These calculated values have been blurred a little, so none is exact

baddeleyite-type HfO$_{2}$, Sn$_{Hf}$-Y$_{Hf}$ complex by approximate hybrid DFT (HSE06) → binding energy (positive if they attract) (Sn_Hf(-2) + Y_Hf(-1) → Sn_Hf–Y_Hf(-3)) -0.51 eV
β-Ga2O3 [C2/m], Li on Ga's site next to N on O's site by approximate hybrid DFT (HSE06) → binding energy (positive if they attract) (Li_Ga(0) + N_O(+1) → Li_Ga–N_O(+1)) 2.93 eV
beta-Si$_{3}$N$_{4}$ [P6$_{3}$/m], C$_{N}$-Ge$_{Si}$ complex by approximate hybrid DFT (HSE06) → binding energy (positive if they attract) (C_N(0) + Ge_Si(0) → C_N–Ge_Si(0)) 0.66 eV
alpha-quartz GeO$_{2}$ [P3$_{1}$21], Hf$_{Ge}$-Si$_{Ge}$ complex by approximate hybrid DFT (HSE06) → binding energy (positive if they attract) (Hf_Ge(0) + Si_Ge(0) → Hf_Ge–Si_Ge(0)) 0.35 eV